Estimates, from a fitted model

Columns: ML-estimated bandgap [eV]; ML-estimated melting point T_m [K]
DyNaSe2 = 3.04, 1716
V$_{2}$Pb$_{4}$Se$_{5.7}$W$_{0.3}$O$_{21}$ = 3.17, 931
tetragonal EuO$_{8}$SbTa$_{2}$ (space group I4$_{1}$/amd, No. 141) = 3.20, 1714
MgO$_{6}$Sr$_{2}$Te = 4.29, 2179
zinc mercury telluride Zn$_{0.78}$Hg$_{0.22}$Te = 1.32, 1279
CsPS$_{4}$Sr = 3.92, 1180
HoFeO2.85Se0.15 = 1.80, 1814
yttrium aluminum sulfide Y$_{3}$AlS$_{6}$ = 3.09, 1692
RbS$_{6}$Sb = 2.24, 697
Cs2Ba(SO4)2 = 7.27, 1147
barium magnesium niobium oxide Ba$_{2}$MgNbO$_{6}$ = 3.69, 2273
barium chromium rhenium oxide Ba$_{2}$CrReO$_{6}$ = 0.28, 2047
zirconium magnesium oxide Zr$_{0.6}$Mg$_{0.4}$O$_{2}$ = 4.97, 2187
Ga$_{6}$O$_{10}$Pb$_{0.8}$Ba$_{0.2}$ = 4.18, 1607
BaMgBi$_{0.95}$Cr$_{0.05}$F = 0.76, 1308
Cs2CuCl1.6Br2.4 (space group I4/mmm) = 1.90, 683
CFO$_{3}$PbRb = 4.30, 942
C$_{3}$F$_{2}$O$_{9}$Rb$_{2}$Sr$_{3}$ = 6.38, 1369
cesium mercury lead iodide Cs$_{4}$Hg$_{3}$PbI$_{12}$ = 2.11, 681
tetragonal GeS$_{4}$Zn$_{2}$ (space group I$\bar{4}$, No. 82) = 3.22, 1318
CaSe0.75S0.25 (space group Fm-3m) = 4.00, 2375
Fe2S3 = 0.82, 1193
Cs$_{0.1}$Na$_{0.4}$GePb$_{1.75}$S$_{4}$ = 2.07, 1009
NiS$_{6}$Sr$_{2}$Te = 1.37, 1037